Estimated by a model fitted to DFT

Task: estimate the ML-estimated HSE result for the Co_i-As_Si associate in 4H-CSi (remark: shallow levels aren't counted).
Answer: (+1/+2) charge transition level below the CBM 1.28 eV

Q: What does ML-predicted HSE give for Pd on Si's site next to Sb on Si's site in diamond cubic Si (Fd-3m) (remark: shallow levels aren't counted)?
A: The (0/+1) charge transition level below the CBM is 0.62 eV.

Q: What does estimated HSE give for the O_i-Li_i associate in beta-Ga2O3 (#12) (remark: shallow levels aren't counted)?
A: The (+1/+2) charge transition level below the CBM is 3.21 eV.